These calculated values have been blurred a little, so none is exact.

This section concerns vanadium migration by the interstitial mechanism in BN (F-43m, zinc-blende, charge +2, unpaired electrons: 3) (remark: If the spin changes on the way, to 1 unpaired electrons, the barrier in r2SCAN could be as low as 1.42 eV; If the spin changes on the way, to 1 unpaired electrons, the barrier in HSE06 could be as low as 1.44 eV), whose migration barrier (in all three dimensions) in approximate DFT (r2SCAN) is about 2.25 eV.
Entry for tantalum interstitial migration in zircon-type ZrSiO4 (I41/amd, tetragonal, 2+ charge state, unpaired electrons: 1): approximate DFT (r2SCAN) migration barrier (along [0 0 1]) = about 0.15 eV.
Within the approximate DFT (r2SCAN) approximation, the migration barrier (in all three dimensions) for Sc migration by the vacancy mechanism in ZnS (F-43m, zinc-blende, on Zn's site, paired with a vacancy of Zn, charge -1) takes the value about 1.47 eV.
Within approximate hybrid DFT (HSE06), the migration barrier (in all three dimensions) for Zr migration by the interstitial mechanism in In2O3 (Ia-3, bixbyite, charge +4) (remark: In r2SCAN a form with the displaced host atom further from the guest, or the host further rearranged, lies up to 0.8 eV below the lowest compact form; The lowest form's or the saddle's largest moves, in the smaller cell and then in HSE06, add up to over 0.8 Å, so HSE06's value is less sure) comes to about 1.49 eV.
For diffusion of oxygen-site carbon via oxygen vacancies in tetragonal strontium titanate (I4/mcm, tetragonal, neutral charge state), the approximate DFT (r2SCAN) migration barrier (in all three dimensions) is about 2.07 eV.
We report the approximate DFT (r2SCAN) migration barrier (within the (0 0 1) plane) for chromium interstitial migration in bulk 2H-tungsten disulfide (P63/mmc, hexagonal, 1+ charge state, unpaired electrons: 5) as 0.52 eV.
At the approximate DFT (r2SCAN) level, the migration barrier (in all three dimensions) for zirconium interstitial migration in zinc-blende boron nitride (F-43m, cubic, 4+ charge state) (remark: In r2SCAN a form with the displaced host atom further from the guest, or the host further rearranged, lies up to 0.6 eV below the lowest compact form) is about 4.06 eV.
With exchange and correlation described by approximate DFT (r2SCAN), the migration barrier (along [0 0 1]) for Cl migration by the vacancy mechanism in GeO2 (P3121, α-quartz, on O's site, paired with a vacancy of O, charge +3) (remark: The guest and the vacancy have formal charges of one sign, so they may repel, and be kept together only by the definition) is 3.2 eV.
Estimated migration barrier (in all three dimensions) for diffusion of nickel-site indium via nickel vacancies in fluorite-type nickel disilicide (Fm-3m, cubic) (remark: In r2SCAN the search met a form with two or more host atoms on other elements' sites, 3.3 eV under the path's top) (approximate DFT (r2SCAN)): about 4.0 eV.
As for lithium interstitial migration in orthorhombic disilicon dinitride oxide (Cmc21, orthorhombic, 1+ charge state), the migration barrier (along [0 0 1]) with approximate DFT (r2SCAN) comes out at about 0.14 eV.
Estimated migration barrier (in all three dimensions) for O migration by the vacancy mechanism in ZnS (F-43m, zinc-blende, on S's site, paired with a vacancy of S, charge +2) (approximate DFT (r2SCAN)): 1.7 eV.
Entry for diffusion of silver-site tin via silver vacancies in silver: approximate DFT (r2SCAN) migration barrier (in all three dimensions) = about 0.62 eV.
Entry for diffusion of nickel-site niobium via nickel vacancies in nickel: approximate DFT (r2SCAN) migration barrier (in all three dimensions) = 1.12 eV.
Note that the approximate hybrid DFT (HSE06) migration barrier (in all three dimensions) for sodium interstitial migration in fluorite-type calcium fluoride (Fm-3m, cubic, 1+ charge state) is about 2.37 eV.
Estimated migration barrier (along [0 0 1]) for iron interstitial migration in polar orthorhombic hafnium oxide (Pca21, orthorhombic, 3+ charge state, unpaired electrons: 1) (remark: If the spin changes on the way, to 5 unpaired electrons, the barrier in r2SCAN could be as low as 2.20 eV; If the spin changes on the way, to 5 unpaired electrons, the barrier in HSE06 could be as low as 2.04 eV; If the spin changes on the way, to 3 unpaired electrons, the barrier in r2SCAN in the smaller cell could be as low as 2.30 eV) (approximate DFT (r2SCAN)): about 3.1 eV.
At the approximate DFT (r2SCAN) level, the migration barrier (within the (0 0 1) plane) for tungsten interstitial migration in hexagonal lanthanum oxide (P-3m1, trigonal, 2+ charge state) is about 2.38 eV.
The migration barrier (in all three dimensions) for lithium interstitial migration in tetragonal strontium titanate (I4/mcm, tetragonal, 1+ charge state), according to approximate DFT (r2SCAN), is about 0.14 eV.
